Learned estimates of DFT results for real and hypothetical materials

[ML-r²SCAN] Cu3AlGeS5 (P21, No. 4), neutral vacancy on the sulfur sublattice (V_S), S-rich limit: E_f = 2.2 eV
[ML-r2SCAN+rVV10] sodium tantalate (001)–titanium(0001) interface (remark: this method failed a lab check): work of interfacial separation per unit area = 2.8 J/m^2
[ML-r²SCAN] melt-quenched amorphous (ZrO2)0.549(Ta2O5)0.099(SiO2)0.198(MgO)0.154 (remark: a learned potential made the glass): static relative permittivity ε_r = 17
[ML-r²SCAN] LuYAl2O6 (Pmc21), (111) surface: γ_surf = 1.8 J/m^2